Learned estimates of DFT results.

ML-r²SCAN gives LaBi3S6(001) surface (space group P2_1/m, monoclinic) an ionization potential (IP) of 5.86 eV. ML-r²SCAN gives yttrium in copper at 400 K a grain-boundary segregation free energy ΔG_seg of -1.47 eV. ML-r²SCAN predicts that AgBiO2 (space group C2/m) has a hole effective mass mp* of 1.80 m0. ML-r²SCAN gives a MgPd/Cd2SeTe(001) Schottky junction an interfacial energy σ of 0.27 J/m^2. an ML model of a dielectric-dependent hybrid + SOC predicts that β-Al0.75In0.25GaO3/β-Al0.5Ga1.5O3 on β-Al0.5In0.25Ga1.25O3(001) (remark: this method failed a lab check) has a CBO (β-Al0.5Ga1.5O3 − β-Al0.75In0.25GaO3) of -0.07 eV. ML-r2SCAN+rVV10 with HSE06 band edges gives InGaO3(0001) deposited on Li2Te(111) a VBO (InGaO3 − Li2Te) of -3.27 eV. ML-r2SCAN+U predicts that CrMoF7 (space group P2_1, monoclinic) has a conduction-band effective mass of 7.7 m0. an ML model of a dielectric-dependent hybrid + SOC predicts that β-Al1.25In0.25Ga0.5O3/β-Al0.75Ga1.25O3 on β-Sc0.25In1.75O3(001) (remark: this method failed a lab check) has a VBO (β-Al1.25In0.25Ga0.5O3 − β-Al0.75Ga1.25O3) of -0.14 eV. ML-r²SCAN predicts that HfZr4TiSb4 (space group P4/mmm, tetragonal) has a bulk modulus K of 110 GPa. ML-r²SCAN predicts that RbPaO2Se (space group Pna2_1, orthorhombic) has a conduction-band effective mass of 22.9 m0. ML-r2SCAN with HSE06's shift predicts that amorphous B62Mg26Al12 oxide (remark: a learned potential made the glass; this method failed a lab check) has a predicted Eg (Tauc) of 6.88 eV. ML-r2SCAN+rVV10 predicts that TlCl(100)/Mo2B(001) (remark: this method failed a lab check) has an ideal work of separation (W_sep) of 1.24 J/m^2.